# Learned estimates of DFT results for possibly hypothetical materials (not simulated directly)

We ran ML-r²SCAN on a (001)-oriented surface of monoclinic ClI2Lu2 (C2/m) and found that its surface formation energy is 0.0 J/m².
When triclinic FeN4Sr3Y (P-1) is calculated with ML-r²SCAN, the shear elastic modulus is 40 GPa.
When the (110) surface of CrIr2O7 (C2221) is calculated with ML-RPBE, the DFT-RPBE adsorption energy E_ads of C is 2.7 eV.
We ran ML-r²SCAN on a neutral O vacancy in tetragonal AsLaOPt (P4/nmm) (at the O-rich extreme) and found that its formation energy E_f is 5.5 eV.
We ran ML-r²SCAN+rVV10 on SnO(001) (P4/nmm) on MgIn2S4(100) (Fd-3m) (remark: this method failed a lab check) and found that its work of separation is 0.3 J/m².
When Al(111)/KTaO3(110) is calculated with ML-r²SCAN+rVV10 with HSE06 band edges, the electron injection barrier is -0.6 eV.
When orthorhombic ordered Mg0.5Zn0.5S (Pna2_1) is calculated with ML-HSE, the predicted band gap Eg is 4.1 eV.
We ran ML-HSE on monoclinic CoAt2·2H2O (C2/m) and found that its ε∞ is 4.2.